Neural-network predictions for possibly hypothetical materials.

We ran ML-r2SCAN+rVV10 on rhombohedral Os2 P2 Ru1 Ta2 in R3̄m, rhombohedral and found that its density is 14.5 g/cm³. We ran ML-r2SCAN meta-GGA on ScHfRu in P4/nmm and found that its elastic constant (C44) is 57.5 GPa.